Estimates for ideal, clean interfaces

estimated r2SCAN+rVV10 gives Imma BaPbO3(110) on R-3m CsICl2(01-12) a W<sub>sep</sub> of 0.27 J/m^2. estimated r2SCAN+rVV10 gives orthorhombic Ag<sub>3</sub>Sn(001) on top of tetragonal Nb<sub>5</sub>Te<sub>4</sub>(110) a W<sub>sep</sub> of 0.85 J/m^2. estimated r2SCAN+rVV10 predicts that a film of K(110) on Ta-ended TaN(10−12) (tungsten carbide type) (remark: this method has passed no lab check, and failed one on pairs that react) has a W<sub>sep</sub> of 1.16 J/m^2. estimated r2SCAN+rVV10 predicts that orthorhombic NbB(111) on top of tetragonal RbAgO(110) (remark: this method failed a lab check: work of separation) has a W<sub>sep</sub> of 2.01 J/m^2. estimated r2SCAN+rVV10 gives B<sub>27</sub>-TiB(001) on top of hexagonal YCuO<sub>2</sub>(11-22) (remark: this method failed a lab check: work of separation) a W<sub>sep</sub> of 2.97 J/m^2. estimated r2SCAN+rVV10 gives hexagonal Ta<sub>3</sub>AlC<sub>2</sub>(0001) on top of cubic CsF(100) (remark: this method failed a lab check: work of separation) a W<sub>sep</sub> of 0.33 J/m^2. estimated r2SCAN+rVV10 gives hexagonal TiSe(10-10) on top of fcc Ac(111) a W<sub>sep</sub> of 1.62 J/m^2. estimated r2SCAN+rVV10 predicts that PbFCl-type BaHBr(001) on top of cubic SrZrO<sub>3</sub>(100) has a W<sub>sep</sub> of 0.46 J/m^2. estimated r2SCAN+rVV10 predicts that tetragonal CuAu(101) on top of tetragonal Pt<sub>3</sub>Ge(101) has a W<sub>sep</sub> of 2.8 J/m^2. estimated r2SCAN+rVV10 predicts that Fm-3m YP(100) on Fm-3m Ir(111) has a W<sub>sep</sub> of 2.96 J/m^2. estimated r2SCAN+rVV10 predicts that β-WP<sub>2</sub>(021) on top of hexagonal Hf(0001) has a W<sub>sep</sub> of 4.32 J/m^2. estimated r2SCAN+rVV10 gives Fddd SrN6(011) on I-42d CuGaSe2(101) a W<sub>sep</sub> of 0.4 J/m^2. estimated r2SCAN+rVV10 gives β-Ta<sub>2</sub>N(0001) on top of cubic PbSe(100) (remark: this method failed a lab check: work of separation) a W<sub>sep</sub> of 2.65 J/m^2. estimated r2SCAN+rVV10 predicts that a film of Pt(001) on O-ended delafossite-type PtCoO<sub>2</sub>(01−11) (remark: this method has passed no lab check, and failed one on pairs that react) has a W<sub>sep</sub> of 2.29 J/m^2. estimated r2SCAN+rVV10 predicts that fcc Pt(111) on top of cubic MgAl<sub>2</sub>O<sub>4</sub>(111) (remark: this method failed a lab check: work of separation) has a W<sub>sep</sub> of 2.37 J/m^2. estimated r2SCAN+rVV10 predicts that orthorhombic Ru<sub>4</sub>Si<sub>3</sub>(010) on top of SiO<sub>2</sub>(101) [P4<sub>1</sub>2<sub>1</sub>2] (remark: this method failed a lab check: work of separation) has a W<sub>sep</sub> of 2.19 J/m^2. estimated r2SCAN+rVV10 gives Im-3m Nb(110) on P21/m V2O5(001) (remark: this method failed a lab check: work of separation) a W<sub>sep</sub> of 4.01 J/m^2. estimated r2SCAN+rVV10 gives α-Ti<sub>3</sub>SiC<sub>2</sub>(0001) on top of trigonal ZrTe<sub>2</sub>(0001) a W<sub>sep</sub> of 2.15 J/m^2. estimated r2SCAN+rVV10 predicts that a film of V(110) on C40-type NbSi<sub>2</sub>(11−21) (remark: this method has passed no lab check, and failed one on pairs that react) has a W<sub>sep</sub> of 4.69 J/m^2. estimated r2SCAN+rVV10 predicts that hexagonal Tb(0001) on top of rhombohedral La<sub>2</sub>GeI<sub>2</sub>(0001) (remark: this method failed a lab check: work of separation) has a W<sub>sep</sub> of 0.69 J/m^2. estimated r2SCAN+rVV10 predicts that cubic AuZn(100) on top of h-YInO<sub>3</sub>(10-10) (remark: this method failed a lab check: work of separation) has a W<sub>sep</sub> of 1.67 J/m^2. estimated r2SCAN+rVV10 predicts that hexagonal Hf<sub>2</sub>S(0001) on top of hexagonal MoC(11-20) has a W<sub>sep</sub> of 4.83 J/m^2. estimated r2SCAN+rVV10 predicts that CsCl-type PrHg(110) on top of tetragonal CuAlS<sub>2</sub>(103) (remark: this method failed a lab check: work of separation) has a W<sub>sep</sub> of 1.65 J/m^2. estimated r2SCAN+rVV10 predicts that hexagonal WB<sub>2</sub>(0001) on top of zircon-type CaCrO<sub>4</sub>(110) (remark: this method failed a lab check: work of separation) has a W<sub>sep</sub> of 2.88 J/m^2. estimated r2SCAN+rVV10 predicts that P-42m AgIn5Se8(001) on R-3m SrCN2(01-12) has a W<sub>sep</sub> of 0.41 J/m^2. estimated r2SCAN+rVV10 predicts that fcc Cu(111) on top of orthorhombic ZnGeN<sub>2</sub>(100) (remark: this method failed a lab check: work of separation) has a W<sub>sep</sub> of 2.16 J/m^2. estimated r2SCAN+rVV10 gives Pm-3n Mo3Ga(111) on Pm-3m PrB6(111) a W<sub>sep</sub> of 2.99 J/m^2. estimated r2SCAN+rVV10 gives Pa-3 PdAs2(100) on Pnma Cr3C2(001) a W<sub>sep</sub> of 3.03 J/m^2. estimated r2SCAN+rVV10 gives monoclinic CoGe(110) on top of cubic ZrO<sub>2</sub>(110) (remark: this method failed a lab check: work of separation) a W<sub>sep</sub> of 1.33 J/m^2. estimated r2SCAN+rVV10 predicts that cubic ZrRu(110) on top of orthorhombic ScGe(001) has a W<sub>sep</sub> of 2.79 J/m^2. estimated r2SCAN+rVV10 gives bcc Nb(110) on top of hexagonal GaN(10-10) (remark: this method failed a lab check: work of separation) a W<sub>sep</sub> of 3.17 J/m^2. estimated r2SCAN+rVV10 gives 4H SiC(0001)B on P63/mmc MoTe2(0001) a W<sub>sep</sub> of 0.61 J/m^2.